Compound	Symmetry	Theory	Efficiency of an ideal solar cell 0.5 μm thick by direct absorption [%]
AcHgIO6	P312	ML-r²SCAN shifted to the HSE06 gap	0.6
K3ReBrF6	P-1, #2	ML-r²SCAN shifted to the HSE06 gap	0.1